Formula	Symmetry	Method	Interconnect figure of merit ρλ [×10⁻¹⁶ Ω m²]
Ca2LaAl	P4mm	ML-r²SCAN	41